These calculated values have been blurred a little, so none is exact.

Approximate r2SCAN+rVV10 with HSE06 band edges predicts the ΔEc (ZnSiAs₂ relative to CaI₂) for the ZnSiAs₂(110)/CaI₂(0001) interface to be -1.26 eV.
Evaluating the ΔEc (β-Ga₂O₃ relative to β-Al₀.₇₅Ga₁.₂₅O₃) for the interface of β-Al₀.₇₅Ga₁.₂₅O₃ with β-Ga₂O₃ (substrate: β-Ga₂O₃(010)) with approximate dielectric-dependent hybrid with spin–orbit coupling gives about -0.8 eV.
Entry for monolayer MoSi2N4 on Bi(01-12): approximate r2SCAN+rVV10 work of separation without relaxation = about 0.48 J/m^2.
At the approximate DFT (r2SCAN) level, the transfer energy from bulk Si to bulk Si₀.₇₅Ge₀.₂₅ for Cl as an interstitial at the interface of Si0.75Ge0.25 on Si(110) (1.19×10¹⁴ per cm²) (remark: the alloy is an ordered stand-in) is -0.06 eV.
Our approximate HSE06 with spin–orbit coupling estimate of the E_seg (bulk → site) for As substituting for Si in plane 4 (site 1, 4 Si neighbors) at the a-Mo₀.₃₃Si₀.₆₇/Si interface, sample 1 is about -0.43 eV.
At the approximate DFT (r2SCAN) level, the E_seg (from bulk Ge) for beryllium replacing germanium or silicon at the interface of Si₀.₅Ge₀.₅ grown on (001)-oriented germanium (0.78×10¹⁴ cm⁻²) (remark: the alloy is an ordered stand-in) is 0.05 eV.
In approximate r2SCAN+rVV10 with HSE06 band edges, the ΔEv (HgCdTe₂ relative to BeSe) associated with the HgCdTe₂(112) [zincblende (110)]/BeSe(110) interface is about 1.52 eV.
Using approximate DFT (r2SCAN), we find that the (-3/-1) thermodynamic transition level above the valence band edge for the nitrogen–strontium complex (N_{O}–Sr_{Hf}) in monoclinic HfO₂ is about 1.01 eV.
Our approximate hybrid DFT (HSE06) estimate of the energy to transfer the dopant from the GaAs interior to the interface for Al₀.₅Ga₀.₅As on (001) GaAs with O substitution for As at the interface (1.56×10¹⁴ cm⁻²) is about -1.05 eV.
What does approximate r2SCAN+rVV10 with HSE06 band edges give for the Ec − EF at the interface of TaAs₂(20-1) on Li₂S(111) (remark: this method failed a lab check: a barrier's change between two metals on one substrate)? 3.44 eV.
For the interface of In₀.₂₅Al₀.₇₅Sb with In₀.₅₆₂₅Al₀.₄₃₇₅Sb (substrate: In₀.₅₆₂₅Al₀.₄₃₇₅Sb(001)), approximate HSE06 with spin–orbit coupling gives the ΔEc (In₀.₅₆₂₅Al₀.₄₃₇₅Sb relative to In₀.₂₅Al₀.₇₅Sb) as about -0.1 eV.
